Estimates, from a fitted model

Columns: ML-estimated m_e* [m₀]; ML-estimated band gap [electron volts]
EuNd2Se4: 0.429 1.47
Cd₁.₁₅Fe₀.₈In₀.₉Sn₀.₁₅O₄: 1.99 2.28
PSeBr₉ (space group Ima2, no. 46): 1.30 2.34
Ag₀.₂₅Na₀.₇₅Cl: 0.476 4.87
Mg₂C: 0.297 1.62
Sc5AlTe9: 0.59 0.62
Cd₂Si: 0.155 0.51
Eu₃As₂Se₈ (space group R-3c, no. 167): 0.99 1.14
CdCl: 0.485 3.54
AlI₂ (space group Pnna, no. 52): 0.84 3.73
KSi₃HgN₅: 0.466 3.37
In0.5Al0.5N: 0.234 2.86
Cd3Fe3C3N8: 2.47 2.42
Dy3InO6: 0.475 4.40
Lu2S3N6 (space group R-3c): 1.01 2.68
Sr₀.₉₉La₀.₀₁SnO₃: 0.378 4.34
Na₂SrCa₂SiGe: 0.292 0.87
La₀.₀₁₇Cd₁.₁₅In₁.₆₈₃Sn₀.₁₅O₄ (space group Fd-3m, no. 227): 0.229 3.09
C₂Br₀.₀₄Cl₀.₉₆: 2.12 2.67
NaIn₅Se₈ (space group Fd-3m, no. 227): 0.152 1.60
KLi3SIBr: 0.395 4.53
Ti₂AgO₄: 1.96 2.06
CsSbHg (space group P63/mmc): 0.070 0.50
Eu2S3: 0.64 1.69
As₀.₁P₀.₉: 0.337 0.39
NaMnIn₂Ga₂Sb₅: 0.170 0.55
SrZn5As4: 0.205 0.72
Hf₃In₂ZnSe₁₀: 0.369 1.31
Cs₀.₈₅Rb₀.₁₅Br: 0.362 6.84
Cl0.99Br0.01: 3.85 3.26
MgCr2Se4: 0.486 1.41